Surrogate-model predictions

a Pt5Se4(001) [P21/c]/YSi(111) [Cmcm] junction was studied in ML-estimated r²SCAN+rVV10, where its work of separation (WoS) equals 2.1 J/m^2.
Within ML-estimated r²SCAN+rVV10, a FeAl3Si2(001) [Pbcn]/PtSn(10-11) [P63/mmc] junction is found to have a work of separation (WoS) of 3.5 J/m^2.
Within ML-estimated r²SCAN+rVV10, a Pt3Si(110) [C2/m]/HfZrO4(110) [P-1] [baddeleyite (110)] junction (remark: this method failed a lab check: work of separation) is found to have a work of separation (WoS) of 1.7 J/m^2.
Within ML-estimated r²SCAN+rVV10, an InP(110) [F-43m]/AgInS2(110) [I-42d] junction is found to have a work of separation (WoS) of 1.4 J/m^2.
Within ML-estimated r²SCAN+rVV10, a TaB2(10-11) [P6/mmm]/KO(111) [Cmce] junction (remark: this method failed a lab check: work of separation) is found to have a work of separation (WoS) of 0.5 J/m^2.
Fm-3m Rh(111) on P-4m2 InGaP2(100) [zincblende (110)] was studied in ML-estimated r²SCAN+rVV10 (remark: this method failed a lab check: work of separation), where its work of separation (WoS) equals 3.1 J/m^2.
a MoGe2(100) [Pnma]/Ag2BaSnSe4(010) [I222] junction was studied in ML-estimated r²SCAN+rVV10 (remark: this method failed a lab check: work of separation), where its work of separation (WoS) equals 1.4 J/m^2.
Within ML-estimated r²SCAN+rVV10, a Ho(10-11) [P63/mmc]/NbN(10-11) [P-6m2] junction is found to have a work of separation (WoS) of 3.4 J/m^2.
Within ML-estimated r²SCAN+rVV10, a NbRh3(100) [Pm-3m]/CaF2(111) [Fm-3m] junction (remark: this method failed a lab check: work of separation) is found to have a work of separation (WoS) of 0.7 J/m^2.
Within ML-estimated r²SCAN+rVV10, Ni(111) on Sn-ended Ti2SnC(0001) (211 MAX structure) (remark: this method has passed no lab check, and failed one on pairs that react) is found to have an interfacial cleavage energy of 3.4 J/m^2.
Within ML-estimated r²SCAN+rVV10, a LaNi2(111) [Fd-3m]/MgAu(111) [Pm-3m] junction is found to have a work of separation (WoS) of 2.3 J/m^2.
Within ML-estimated r²SCAN+rVV10, a Cu(111) [Fm-3m]/Li2S(111) [Fm-3m] junction (remark: this method failed a lab check: work of separation) is found to have a work of separation (WoS) of 0.7 J/m^2.
a TbVO4(100) [I41/amd]/BaSiF6(11-20) [R-3m] junction was studied in ML-estimated r²SCAN+rVV10, where its work of separation (WoS) equals 0.5 J/m^2.
Within ML-estimated r²SCAN+rVV10, I4/mmm VNi3(112) on I4/mmm NbPd3(112) is found to have a work of separation (WoS) of 4.4 J/m^2.
a Sb(0001) [R-3m]/WSi2(001) [I4/mmm] junction was studied in ML-estimated r²SCAN+rVV10, where its work of separation (WoS) equals 1 J/m^2.
a ZnSiN2(100) [Pna21]/Na2PtO2(011) [Immm] junction was studied in ML-estimated r²SCAN+rVV10, where its work of separation (WoS) equals 1.6 J/m^2.
a Pt(110) [Fm-3m]/NbP(001) [I41md] junction was studied in ML-estimated r²SCAN+rVV10, where its work of separation (WoS) equals 5 J/m^2.
a TiSi2(010) [Cmcm]/NiSi3P4(100) [I-42m] junction was studied in ML-estimated r²SCAN+rVV10 (remark: this method failed a lab check: work of separation), where its work of separation (WoS) equals 2.3 J/m^2.
Within ML-estimated r²SCAN+rVV10, a K2PdCl6(111) [Fm-3m]/Tl2PtCl6(111) [Fm-3m] junction is found to have a work of separation (WoS) of 0.3 J/m^2.
a Ni3B(001) [Pnma]/BN(0001) [P63/mmc] junction was studied in ML-estimated r²SCAN+rVV10 (remark: this method failed a lab check: work of separation), where its work of separation (WoS) equals 0.9 J/m^2.
a Zr3Te(101) [I-4]/Al4C3(0001) [R-3m] junction was studied in ML-estimated r²SCAN+rVV10 (remark: this method failed a lab check: work of separation), where its work of separation (WoS) equals 1.5 J/m^2.
Within ML-estimated r²SCAN+rVV10, a ZrN(100) [Fm-3m]/Na2PtO2(010) [Immm] junction (remark: this method failed a lab check: work of separation) is found to have a work of separation (WoS) of 1.7 J/m^2.
an In2O3(100) [Ia-3]/LiCl(100) [Fm-3m] junction was studied in ML-estimated r²SCAN+rVV10, where its work of separation (WoS) equals 0.7 J/m^2.
P63/mmc Re(0001) on I-42d CuInTe2(110) was studied in ML-estimated r²SCAN+rVV10 (remark: this method failed a lab check: work of separation), where its work of separation (WoS) equals 2.1 J/m^2.